Learned estimates of DFT results for materials that may not exist (not simulated directly):

crystal & space group & case & method & remark & result \\
\hline
amorphous Ga2Zn2O5 on Si3Ge & - & - & ML-r²SCAN with hybrid band edges & a learned potential made the glass; this method failed a lab check & electron barrier -0.48 eV \\
Cr2In5S6ScSe12 & No. 2 & - & ML-r2SCAN & - & mean electron effective mass 1.96 m_e \\
LiI(110)/MnO2(110) & - & - & ML-r²SCAN+rVV10 with HSE06 band edges & - & valence offset (film less substrate) 1.05 eV \\
Ir2Ta3 & No. 127 & (100) surface & ML-PBEsol & - & surface energy 2.86 J/m2 \\
CuGa6Pt6S5Te3 & No. 1 & - & ML-r2SCAN & - & formation energy -0.58 eV/atom \\
β-AlIn0.25Ga0.75O3/β-(Al0.75In0.25)2O3 interface (substrate: β-Al0.5In0.5GaO3(001)) & - & - & an ML model of a dielectric-dependent hybrid + spin-orbit coupling & this method failed a lab check & electron barrier from the first layer into the second 0.30 eV \\
3C-SiC(110) covered by Y3Si5 & - & - & ML-r2SCAN & - & interface energy 1.98 J/m² \\
BiGe4Hf4Ta & No. 83 & (110) surface & ML-PBEsol & - & surface energy 1.22 J/m2 \\